Approximate values from a learned model (not simulated directly).

| compound | symmetry | theory | heat of formation [eV per atom] |
|---|---|---|---|
| Ca2TiSe4 | Pbam | ML-DFT-r2SCAN | -1.77 |
| Sc2Ta3Ti4Pt3N3 | Pm | ML-DFT-r2SCAN | -1.24 |